Surrogate-model predictions

compound	case	theory	hopping barrier for long-range diffusion [eV]
polar orthorhombic HfO2	Fe substituting Hf and migrating via a Hf vacancy [-5]	ML-estimated r2SCAN	2.48